Estimates for ideal, clean interfaces

ML-predicted r2SCAN+rVV10 run on cubic Pd₁₃Te₃ (100) with a cubic BaNbO₃ (100) overlayer finished: work of separation = 1.98 J/m²